Machine-learning estimates for real and hypothetical materials (not calculations)

| formula | theory | remark | average number of nearest neighbors per cation |
|---|---|---|---|
| amorphous Ta59In41 oxide | ML-r2SCAN+rVV10 | a learned potential made the glass | 5.7 |
| amorphous Si43B30P27 oxynitride with 50% N | ML-r2SCAN+rVV10 | a learned potential made the glass | 3.7 |